Estimated by a model fitted to DFT

Fm-3m Fe3Si(110) on Cmm2 V2MoO8(010) / ML-predicted r2SCAN+rVV10 (remark: this method failed a lab check: work of separation) / work per unit area to separate the interface into two free surfaces: 2.5 J/m²
P-421c Pd4Se(100) on Fm-3m BaO(100) / ML-predicted r2SCAN+rVV10 (remark: this method failed a lab check: work of separation) / work per unit area to separate the interface into two free surfaces: 1.4 J/m²
Pm-3m Sc3InN(110) on P42/mnm IrO2(110) / ML-predicted r2SCAN+rVV10 / work per unit area to separate the interface into two free surfaces: 4.5 J/m²
film of orthorhombic CrB(111) on rhombohedral RbDyS2(10-11) / ML-predicted r2SCAN+rVV10 (remark: this method failed a lab check: work of separation) / work per unit area to separate the interface into two free surfaces: 1 J/m²
film of cubic Rb2PtCl6(110) on cubic SiC2N4(110) / ML-predicted r2SCAN+rVV10 / work per unit area to separate the interface into two free surfaces: 0.6 J/m²
film of tetragonal V8N(110) on B2 ErMg(100) / ML-predicted r2SCAN+rVV10 / work per unit area to separate the interface into two free surfaces: 3.2 J/m²
Cr(110) on TiO2(001) (brookite structure) / ML-predicted r2SCAN+rVV10 (remark: this method failed a lab check: a work of adhesion's change between two substrates) / reversible work per unit area to separate the interface into two free surfaces: 2.2 J/m²
film of cubic CoSi2(110) on rock-salt TbAs(100) / ML-predicted r2SCAN+rVV10 / work per unit area to separate the interface into two free surfaces: 1.6 J/m²
film of B2 TiRe(110) on orthorhombic Ir3Si4(100) / ML-predicted r2SCAN+rVV10 / work per unit area to separate the interface into two free surfaces: 4.3 J/m²
film of cubic LaPt2(100) on CsCl-type PrCd(110) / ML-predicted r2SCAN+rVV10 / work per unit area to separate the interface into two free surfaces: 2.5 J/m²
film of cubic LuRh2(111) on rhombohedral Fe2O3(0001) / ML-predicted r2SCAN+rVV10 (remark: this method failed a lab check: work of separation) / work per unit area to separate the interface into two free surfaces: 4.5 J/m²
film of trigonal Sb2Te(0001) on pyrite-type PdAs2(111) / ML-predicted r2SCAN+rVV10 / work per unit area to separate the interface into two free surfaces: 1.1 J/m²
NbB(111) (CrB structure)–Ti(0001) interface / ML-predicted r2SCAN+rVV10 (remark: this method has passed no lab check, and failed one on pairs that react) / reversible work per unit area to separate the interface into two free surfaces: 4.9 J/m²
film of bcc W(110) on orthorhombic Sr2Ge(001) / ML-predicted r2SCAN+rVV10 (remark: this method failed a lab check: work of separation) / work per unit area to separate the interface into two free surfaces: 2 J/m²
film of TiSi2(010) (Fddd) on hexagonal CdSe(10-10) / ML-predicted r2SCAN+rVV10 (remark: this method failed a lab check: work of separation) / work per unit area to separate the interface into two free surfaces: 1 J/m²
film of orthorhombic CrB(010) on tetragonal ZrSiS(001) / ML-predicted r2SCAN+rVV10 / work per unit area to separate the interface into two free surfaces: 2.3 J/m²
Pm-3m KMgH3(100) on P4/nmm LaSF(001) / ML-predicted r2SCAN+rVV10 / work per unit area to separate the interface into two free surfaces: 0.2 J/m²
film of wurtzite-stannite Cu2MgSiSe4(110) on orthorhombic Rb2PtS2(011) / ML-predicted r2SCAN+rVV10 / work per unit area to separate the interface into two free surfaces: 0.5 J/m²
film of orthorhombic SiSe2(110) on cubic SrO(100) / ML-predicted r2SCAN+rVV10 / work per unit area to separate the interface into two free surfaces: 0.2 J/m²
film of CsCl-type ThTe(110) on rhombohedral Y2C(10-14) / ML-predicted r2SCAN+rVV10 / work per unit area to separate the interface into two free surfaces: 1.6 J/m²
film of body-centered tetragonal In(001) on cubic Si(100) / ML-predicted r2SCAN+rVV10 (remark: this method failed a lab check: work of separation) / work per unit area to separate the interface into two free surfaces: 1.5 J/m²
film of orthorhombic Zr3AlN(001) on MAX-phase V2GaC(0001) / ML-predicted r2SCAN+rVV10 / work per unit area to separate the interface into two free surfaces: 3.8 J/m²
film of cubic AlAs(100) on rhombohedral SrCN2(01-12) / ML-predicted r2SCAN+rVV10 / work per unit area to separate the interface into two free surfaces: 1.1 J/m²
P-421c Pd4S(110) on Pnma ZrGe(010) / ML-predicted r2SCAN+rVV10 / work per unit area to separate the interface into two free surfaces: 4.3 J/m²